Approximate values: calculated results with some random noise added.

For In on Ga's site next to S on N's site in wurtzite GaN (P63mc), the binding energy (positive if they attract) (between neutral defects) at the approximate DFT-HSE06 level of theory is about -0.2 eV.
For Zr_Hf-v_O in m-HfO₂, approximate DFT-r2SCAN gives the transition level above valence band (-1/-2) as 4.89 eV.
Note on Sc incorporated on the Ga sublattice at the InAs-on-GaSb(001) interface (areal density 1.33 × 10¹⁴ cm⁻²): shift of the band offsets (InAs less GaSb) with approximate DFT-r2SCAN is about -0.03 eV.
In the approximate DFT-r2SCAN description of the Na interstitial at the interface between GaAs and the Ge(110) substrate (areal density 1.46 × 10¹⁴ cm⁻²), the partition energy (inside GaAs less inside Ge) is about 0.02 eV.
[approximate DFT-r2SCAN] The unrelaxed work of separation for amorphous HfSiO₄ with a Mg₃Mo overlayer (remark: a learned potential made the glass) is 1.7 J/m².
Approximate DFT-r2SCAN | Ir alloyed with Ge (T = 600 K) | free energy of segregation to grain boundaries | about -0.77 eV
Applied to Fd-3m Gd2Sn2O7(110) on F-43m LiAlSi(110) (remark: 4f levels left out), approximate r2SCAN+rVV10 with HSE06 band edges gives the valence offset (film less substrate) as -3.93 eV.
